Estimates, from a fitted model

Table. ML-estimated atomic volume [Å³ per atom].
NaC3H8Se3N3O3 = 13.25
orthorhombic Dy₂TeS₂ (Immm) = 28.2
Ag₂HC₅S₄ = 16.52
CuZnCl₄ = 23.2
Al₃K₃As₄ = 26.5
HfMoO4 (Pnna) = 11.59
cubic BiCu₄Yb (F-43m) = 16.53
Ga₃KH₂NO₂ = 14.47
NdSbO₃ = 15.88
Cs2WCl5.4O0.6 = 29.7
FeSrAsO = 18.02
rhombohedral GaYbO₃ (R-3c) = 10.83
S12H2CuBr2N4 = 19.88
C₈H₄F₂I₀.₄₉Cl₀.₅₁N₂ = 12.52
Ti₉Fe₂C₈Ru₁₈ = 12.09
NiB₆H₆ = 8.83